Calculated results with some random noise added

crystal & symmetry & case & method & remark & result \\
\hline
m-HfO2 & - & substitutional Ca on the Hf site directly beside Cu at an interstitial site & approximate HSE06 & - & defect-pair binding energy for Ca_Hf(-1) + Cu_i(+2) → Ca_Hf–Cu_i(+1) 1.88 eV \\
ZrSiO4 & I41/amd & substitutional La on the Zr site paired with the N_O substitutional defect at nearest-neighbour distance & approximate HSE06 & - & binding energy for La_Zr(-1) + N_O(+2) → La_Zr–N_O(+1) 1.01 eV \\
wurtzite GaN & - & In on Ga's site next to Sn on Ga's site & approximate HSE06 & - & binding energy when E_F lies at the conduction band's bottom -0.4 eV \\
Si-I & - & H at an interstitial site in the first coordination shell of the Pt-on-Si substitution & approximate HSE06 & - & binding energy (positive if they attract) (between neutral defects) 1.69 eV \\
4H-SiC & - & Cl on C's site next to P on C's site & approximate HSE06 & Cl_C–P_C(+4) may not be converged & ε(+4/+3) referenced to the valence band edge 1.12 eV \\
Ge & Fd-3m & F migration by the interstitial mechanism, diamond-cubic, charge -1 & approximate r2SCAN & - & activation energy for migration (in all three dimensions) 0.49 eV \\
bixbyite In2O3 & - & first-neighbour pair formed by a single F atom replacing O and a single Hf atom replacing In & approximate HSE06 & - & binding energy with pair and constituents neutral -0.39 eV \\
La2O3 & P-3m1 & Sb_int in the +5 charge state, hexagonal & approximate r2SCAN & - & energy barrier for diffusion (excluding formation) (within the (0 0 1) plane) 2.34 eV \\
SnO & P4/nmm & Sb migration by the interstitial mechanism, tetragonal, charge -1 & approximate r2SCAN & - & hopping barrier for long-range diffusion (within the (0 0 1) plane) 0.52 eV \\
rutile TiO2 & - & complex of the H_i defect and an empty Ti lattice site at nearest-neighbour separation & approximate HSE06 & sensitive to the host's soft mode; the host may rearrange around v_Ti–H_i(+1); the host may rearrange around v_Ti(0) & binding energy (positive if they attract) (v_Ti(0) + H_i(+1) → v_Ti–H_i(+1)) 0.56 eV \\
rock-salt MgO & - & C in interstitial configuration, q = +4 & approximate r2SCAN & - & kinetic barrier to long-range diffusion (in all three dimensions) 2.85 eV \\
zinc-blende InP & - & Be_In substitution beside a Be_In substitution & approximate HSE06 & the host may rearrange around Be_In–Be_In(0) & E_B (neutral) 0.76 eV \\